Surrogate-model predictions

Compound, Space group, System, Functional, Migration barrier [eV]
SiC, F-43m, "Hf migration by the interstitial mechanism, 3C, charge +2", ML-predicted DFT-r2SCAN, 1.96